Machine-learning estimates, not calculations

- ZnSe in F-43m, Co migration by the interstitial mechanism, zinc-blende, charge 0: surrogate HSE06 migration barrier 0.28 eV
- ZnS, +4 state of the Hf interstitial, zinc-blende: estimated r2SCAN migration energy 1.71 eV
- rutile GeO2 in P42/mnm, vanadium interstitial migration, q = +3: ML-predicted r²SCAN migration barrier 1.21 eV
- ZnO in P63mc, vacancy-mediated Te diffusion, wurtzite, on O's site, paired with a vacancy of O, charge 0: ML-estimated r2SCAN rate-limiting migration barrier 2.88 eV
- GaN, Mo on interstitial sites, q = 0, wurtzite: ML-estimated r2SCAN migration enthalpy 1.95 eV
- SnO in P4/nmm, scandium migration by the interstitial mechanism, tetragonal, charge +1: estimated r2SCAN migration barrier 0.91 eV
- SnO2 in P42/mnm, interstitial Cr diffusion, rutile, charge +1: ML-estimated HSE06 migration enthalpy 0.4 eV
- 3C-SiC, -2 state of K_C + V_C complex: ML-predicted r2SCAN hopping barrier for long-range diffusion 4.81 eV
- polar orthorhombic HfO2, interstitial vanadium diffusion, triply positive: ML-estimated hybrid DFT (HSE06) migration barrier 2.63 eV
- Cu2O, Ti_int with charge +4, cuprite: estimated HSE06 long-range migration barrier 0.84 eV
- crystalline InGaZnO4, with Ga and Zn ordered in rows, Fe_int [+1]: estimated r2SCAN energy barrier for diffusion (excluding formation) 0.37 eV
- ZnTe in F-43m, Sn migration by the vacancy mechanism, zinc-blende, on Zn's site, paired with a vacancy of Zn, charge 0: surrogate r2SCAN migration barrier 1.54 eV
- Ag, Te_Ag with a neighbouring V_Ag, fcc: ML-r2SCAN diffusion barrier 0.64 eV
- Y2O3, vacancy-mediated Te_O (V_O partner) in the -2 charge state, bixbyite: surrogate r2SCAN migration enthalpy 3.33 eV
- bixbyite In2O3, Zn interstitial in charge state 0: ML-r2SCAN diffusion barrier 0.71 eV
- Si in Fd-3m, Be interstitial in charge state 0, diamond-cubic: ML-r2SCAN migration enthalpy 0.62 eV